Estimates, from a fitted model

# ML-estimated direct energy gap [electron volts]; ML-estimated enthalpy of formation [eV per atom]; ML-estimated volume per atom [Å³]; ML-estimated melting temperature T_m [K]
MoNCl is 2.21 -0.80 15.63 1233
niobium nickel bismuth oxide NbNi2BiO6 is 2.60 -1.82 11.66 1651
Co2Os2O7 is 0.37 -1.21 10.35 1560
CaFe3Ti4O12 is 1.96 -2.78 10.43 1791
GeTe0.81Se0.19 is 0.30 -0.22 26.5 865
Eu2SiTe2S2 is 1.74 -1.53 28.2 1335
Li2PtC2 is 1.26 -0.17 13.32 1310
titanium manganese sulfide TiMn3S8 is 1.20 -0.91 18.63 1203
zinc iron sulfide Zn0.98Fe0.02S is 3.39 -1.04 19.84 1855
barium dysprosium copper sulfide BaDyCuS3 is 2.46 -1.95 23.0 1604
copper telluride Cu0.1Te0.9 is 0.53 0.00 31.7 633
YbHO is 1.29 -2.17 11.84 1454
mercury calcium oxide Hg0.4Ca0.6O [P4/nmm] is 3.82 -2.19 15.76 1609
sodium tantalum sulfide Na2Ta4S11 is 1.07 -1.13 20.9 1312
strontium yttrium copper selenide SrYCuSe3 is 2.27 -1.76 24.2 1502
Fe4SiC4 is 0.78 0.02 9.33 1545
barium palladium selenide BaPdSe is 1.33 -1.45 26.1 1507
CsSrAsS4 is 3.06 -1.19 29.1 1026
Ge0.8Sn0.2S is 1.47 -0.39 21.7 847
sodium cobalt oxide Na4Co2O5 is 2.28 -1.54 12.17 1198
Ba5Sb4O15 is 4.16 -2.46 14.68 1881
barium lanthanum iron oxide BaLa2Fe2O7 is 2.53 -2.91 13.59 1952
potassium bismuth fluoride K3Bi2F9 is 6.38 -2.69 16.26 926
aluminum gallium oxide Al0.48Ga1.52O3 is 5.54 -2.54 10.11 2004